- Li5YTe3Se (space group P2/c): ML-r²SCAN with spin–orbit coupling r2SCAN band gap with spin-orbit coupling 1.7 eV
- BiSrNb₂O₈ (space group P1): ML-r²SCAN with spin–orbit coupling r2SCAN band gap with spin-orbit coupling 1.1 eV
- Nb2InAg3MoS8 (space group R32): ML-r²SCAN with spin–orbit coupling r2SCAN band gap with spin-orbit coupling 0.3 eV
- Na2SmNi2Ag2PS7 (space group R3c): ML-r²SCAN with spin–orbit coupling (remark: 4f levels left out) r2SCAN band gap with spin-orbit coupling 1.0 eV
- Rb₃SbO₃ (space group I4̄2d): ML-r²SCAN with spin–orbit coupling r2SCAN band gap with spin-orbit coupling 3.4 eV
- CaZn₄O₉ (space group P2/c): ML-r²SCAN with spin–orbit coupling r2SCAN band gap with spin-orbit coupling 2.5 eV
- Ag(Si4H4N2)(NO2) (space group C2/c): ML-r²SCAN with spin–orbit coupling r2SCAN band gap with spin-orbit coupling 3.4 eV
- C₁₀H₈F₃LiAs₄O (space group P1̄): ML-r²SCAN with spin–orbit coupling r2SCAN band gap with spin-orbit coupling 2.8 eV
- Be₂CdGa₆I₆Cl₁₈ (space group P1): ML-r²SCAN with spin–orbit coupling r2SCAN band gap with spin-orbit coupling 3.2 eV
- BaRa₃Mo₄O₁₆ (space group F4̄3m): ML-r²SCAN with spin–orbit coupling r2SCAN band gap with spin-orbit coupling 4.6 eV
- SrGe₆N₈ (space group Imm2): ML-r²SCAN with spin–orbit coupling r2SCAN band gap with spin-orbit coupling 3.3 eV
- Li₂OsBr₆ (space group P3̄1m): ML-r²SCAN with spin–orbit coupling r2SCAN band gap with spin-orbit coupling 0.4 eV
- C₁₄H₁₀BrB₃Pt (space group C2/c): ML-r²SCAN with spin–orbit coupling r2SCAN band gap with spin-orbit coupling 1.9 eV
- C₈H₁₀CdO₂N₄ (space group Pc): ML-r²SCAN with spin–orbit coupling r2SCAN band gap with spin-orbit coupling 4.6 eV
- Si₉H₁₈ClBr (space group P2₁): ML-r²SCAN with spin–orbit coupling r2SCAN band gap with spin-orbit coupling 3.9 eV
- PrOAt (space group P4/nmm): ML-r²SCAN with spin–orbit coupling (remark: 4f levels left out) r2SCAN band gap with spin-orbit coupling 2.8 eV